- melt-quenched amorphous In11.8Sn11.4Mg11.4W3.4O62: ML-r2SCAN meta-GGA (remark: a learned potential made the glass) static dielectric constant 15
- amorphous Zn72In28 oxide: ML-r2SCAN meta-GGA (remark: a learned potential made the glass) static dielectric constant 14
- amorphous C73Ca20Al7 oxynitride with 44% N: ML-r2SCAN meta-GGA (remark: a learned potential made the glass) static dielectric constant 9
- amorphous Te34Zn28Sr23Ti15 oxide: ML-r2SCAN meta-GGA (remark: a learned potential made the glass) static dielectric constant 16
- amorphous B50K44Zn6 oxide: ML-r2SCAN meta-GGA (remark: a learned potential made the glass) static dielectric constant 6.6
- melt-quenched amorphous Te16.4La9.8Hf8.7O65: ML-r2SCAN meta-GGA (remark: a learned potential made the glass) static dielectric constant 18
- melt-quenched amorphous Si–Zr–Ta–O–N (22.7 at.% Si, 8.9 at.% Zr, 6.9 at.% Ta, 23.4 at.% O and 38.1 at.% N): ML-r2SCAN meta-GGA (remark: a learned potential made the glass) static dielectric constant 14
- melt-quenched amorphous Y23.8P7.6Si4.7O64: ML-r2SCAN meta-GGA (remark: a learned potential made the glass) static dielectric constant 13
- melt-quenched amorphous GeAsSe (atomic ratio Ge:As:Se = 10:27:63): ML-r2SCAN meta-GGA (remark: a learned potential made the glass) static dielectric constant 10
- amorphous Si39Co36K25 oxide: ML-r2SCAN meta-GGA (remark: a learned potential made the glass) static dielectric constant 7.1
- melt-quenched amorphous B32.5Al4.9Mg3.3O59.3: ML-r2SCAN meta-GGA (remark: a learned potential made the glass) static dielectric constant 4.3
- melt-quenched amorphous AlTeSe (atomic ratio Al:Te:Se = 34:53:13): ML-r2SCAN meta-GGA (remark: a learned potential made the glass) static dielectric constant 12
- melt-quenched amorphous Ga16.5Si13.9Ge3.3Al2.9O63.4: ML-r2SCAN meta-GGA (remark: a learned potential made the glass) static dielectric constant 7.1
- melt-quenched amorphous Zn17.2Ge9.7W6.7Al3.7O62.5: ML-r2SCAN meta-GGA (remark: a learned potential made the glass) static dielectric constant 11
- melt-quenched amorphous Al–Zr–O–N (29.6 at.% Al, 12.1 at.% Zr, 37.9 at.% O and 20.4 at.% N): ML-r2SCAN meta-GGA (remark: a learned potential made the glass) static dielectric constant 14
- melt-quenched amorphous HfTe (atomic ratio Hf:Te = 21:79): ML-r2SCAN meta-GGA (remark: a learned potential made the glass) static dielectric constant 26
- melt-quenched amorphous Ca15.3Zr14.9Ta7.1O62.8: ML-r2SCAN meta-GGA (remark: a learned potential made the glass) static dielectric constant 18
- amorphous Zr23Te54Se12S11: ML-r2SCAN meta-GGA (remark: a learned potential made the glass) static dielectric constant 24
- amorphous Zr54Hf46 oxynitride with 34% N: ML-r2SCAN meta-GGA (remark: a learned potential made the glass) static dielectric constant 26
- melt-quenched amorphous Si28.4Mg3.9B2.8O64.9: ML-r2SCAN meta-GGA (remark: a learned potential made the glass) static dielectric constant 4.3
- amorphous In64Ga23Zn9Si4 oxide: ML-r2SCAN meta-GGA (remark: a learned potential made the glass) static dielectric constant 14
- melt-quenched amorphous Zn37.5Mg12.5O50: ML-r2SCAN meta-GGA (remark: a learned potential made the glass) static dielectric constant 11
- melt-quenched amorphous Ba–B–O–N (45.2 at.% Ba, 10.6 at.% B, 10.6 at.% O and 33.6 at.% N): ML-r2SCAN meta-GGA (remark: a learned potential made the glass) static dielectric constant 18
- amorphous Hf91P9 oxide: ML-r2SCAN meta-GGA (remark: a learned potential made the glass) static dielectric constant 17